Surrogate-model predictions for real and hypothetical materials

ML-DFT (r2SCAN) gives amorphous Si0.7Ta0.19Sc0.11O1.11N0.62 (remark: a learned potential made the glass) an estimated bandgap with tail states of 2.61 eV.